Estimates for ideal, clean interfaces

Calculations on NiSi(001) (Pnma) grown on IrO₂(100) (P4₂/mnm) with ML-r²SCAN+rVV10 yield a work of interfacial separation of 3.54 J/m2.

Calculations on P6/mmm CoSn(10-10) on Fm-3m SrF2(111) with ML-r²SCAN+rVV10 (remark: this method failed a lab check: work of separation) yield a work of interfacial separation of 0.52 J/m2.

Calculations on CoSn(101̄0) (P6/mmm) grown on PdTe(0001) (P6₃/mmc) with ML-r²SCAN+rVV10 yield a work of interfacial separation of 2.76 J/m2.

With ML-r²SCAN+rVV10, we obtain for HfSi₂(010) (Cmcm) grown on AgInSe₂(101) (I4̄2d) (remark: this method failed a lab check: work of separation) a work of interfacial separation of 1.83 J/m2.

Calculations on P63/mmc VP(10-10) on P63/mmc Zn(0001) with ML-r²SCAN+rVV10 yield a work of interfacial separation of 1.39 J/m2.

Calculations on I4/m Nb5Te4(110) on I41/amd Sn(100) with ML-r²SCAN+rVV10 yield a work of interfacial separation of 0.66 J/m2.

Calculations on Al(001) on YPO4(100) (zircon structure) with ML-r²SCAN+rVV10 (remark: this method failed a lab check: a work of adhesion's change between two substrates) yield a work of separation (WoS) of 0.77 J/m2.

Calculations on B(011̄2) (R3̄m) grown on Na₂Te(110) (Fm3̄m) with ML-r²SCAN+rVV10 yield a work of interfacial separation of 0.85 J/m2.

With ML-r²SCAN+rVV10, we obtain for I4/mcm Zr2Ni(110) on I-42d AgInTe2(001) (remark: this method failed a lab check: work of separation) a work of interfacial separation of 2.79 J/m2.

With ML-r²SCAN+rVV10, we obtain for R-3c NaNO3(10-14) on I41/a BaMoO4(112) a work of interfacial separation of 0.51 J/m2.

Calculations on CoAsS(100) (Pca2₁) grown on TiO₂(112) (I4₁/amd) with ML-r²SCAN+rVV10 yield a work of interfacial separation of 1.46 J/m2.

With ML-r²SCAN+rVV10, we obtain for NiSi₂(110) (Fm3̄m) grown on MoO₂(101) (P4₂/mnm) a work of interfacial separation of 1.79 J/m2.

Calculations on CoGa₃(001) (P4₂/mnm) grown on ZnTe(110) (F4̄3m) with ML-r²SCAN+rVV10 (remark: this method failed a lab check: work of separation) yield a work of interfacial separation of 1.07 J/m2.

With ML-r²SCAN+rVV10, we obtain for CrB(111) (Cmcm) grown on SrHCl(001) (P4/nmm) (remark: this method failed a lab check: work of separation) a work of interfacial separation of 0.44 J/m2.

Calculations on Fm-3m Al(111) on R-3m NaN3(11-20) with ML-r²SCAN+rVV10 (remark: this method failed a lab check: work of separation) yield a work of interfacial separation of 0.38 J/m2.

With ML-r²SCAN+rVV10, we obtain for LiBr(110) (Fm3̄m) grown on NdPdBi(110) (F4̄3m) a work of interfacial separation of 0.61 J/m2.

With ML-r²SCAN+rVV10, we obtain for Ta(100) (Im3̄m) grown on OsSi(100) (P2₁3) (remark: this method failed a lab check: work of separation) a work of interfacial separation of 5.53 J/m2.

With ML-r²SCAN+rVV10, we obtain for Ir(111)/CuAl2-type W₂B(101) (remark: this method has passed no lab check, and failed one on pairs that react) a work of separation (WoS) of 5.57 J/m2.

With ML-r²SCAN+rVV10, we obtain for Ti₂AlN(101̄0) (P6₃/mmc) grown on CsH(100) (Fm3̄m) (remark: this method failed a lab check: work of separation) a work of interfacial separation of 0.49 J/m2.

With ML-r²SCAN+rVV10, we obtain for P63/mmc Tc(10-10) on I4/mcm Mo2B(001) a work of interfacial separation of 5.5 J/m2.

Calculations on Ti₄O₅(001) (I4/m) grown on WB(001) (I4₁/amd) with ML-r²SCAN+rVV10 yield a work of interfacial separation of 2.96 J/m2.

Calculations on Nb₃B₂(100) (P4/mbm) grown on Ag₃Sn(021) (Pmmn) with ML-r²SCAN+rVV10 yield a work of interfacial separation of 2.56 J/m2.

Calculations on Sr(111)/B-ended aluminium diboride-type TaB₂(0001) with ML-r²SCAN+rVV10 (remark: this method has passed no lab check, and failed one on pairs that react) yield a work of separation (WoS) of 2.64 J/m2.

With ML-r²SCAN+rVV10, we obtain for TaAs₂(101̄) (C2/m) grown on Ti₂O₃(112̄0) (R3̄c) a work of interfacial separation of 1.12 J/m2.

With ML-r²SCAN+rVV10, we obtain for Y(0001)/C(111) (diamond type) (remark: this method failed its lab check) a work of separation (WoS) of 2.31 J/m2.

With ML-r²SCAN+rVV10, we obtain for Pm-3n Cr3Si(100) on Pnnm CaCl2(100) (remark: this method failed a lab check: work of separation) a work of interfacial separation of 0.73 J/m2.

Calculations on LaCuO₃(011̄2) (R3̄c) grown on YSi₂(101̄0) (P6/mmm) with ML-r²SCAN+rVV10 yield a work of interfacial separation of 5.44 J/m2.

Calculations on Fm-3m AcH2(111) on Pnma PdSi(011) with ML-r²SCAN+rVV10 yield a work of interfacial separation of 2 J/m2.

Calculations on NiMnSb(110) (F4̄3m) grown on Al(100) (Fm3̄m) with ML-r²SCAN+rVV10 yield a work of interfacial separation of 2.19 J/m2.

Calculations on CaSnF₆(011̄2) (R3̄) grown on ScVO₄(100) (I4₁/amd) with ML-r²SCAN+rVV10 yield a work of interfacial separation of 0.96 J/m2.

Calculations on BaSb₂O₆(101̄1) (P3̄1m) grown on Cu₃NbS₄(110) (P4̄3m) with ML-r²SCAN+rVV10 yield a work of interfacial separation of 0.74 J/m2.

With ML-r²SCAN+rVV10, we obtain for Fm-3m Th(100) on I41/amd BaCu2O2(001) (remark: this method failed a lab check: work of separation) a work of interfacial separation of 2.32 J/m2.